The ML-estimated total thermal conductivity of Zn0.93Be0.07Se is roughly 4.6 W/(m K).

The ML-estimated total thermal conductivity of Cs6HRu3BrCl18 is roughly 0.45 W/(m K).